Estimated by a model fitted to DFT

crystal  symmetry  case  method  pair binding energy (positive = bound) for P_O⁷⁺ + Zr_Hf⁰ ⇌ (P_O-Zr_Hf)⁷⁺ [eV]
o-HfO₂  Pca2₁  zirconium-on-hafnium substitution adjacent to a phosphorus-on-oxygen substitution  ML-estimated HSE  0.1